{"compound": "Ge4 La2 Rh3 Y3 Zr4", "space_group": "C2", "method": "ML-r2SCAN", "spectral reflectance R(λ) at 633 nm [%]": 49}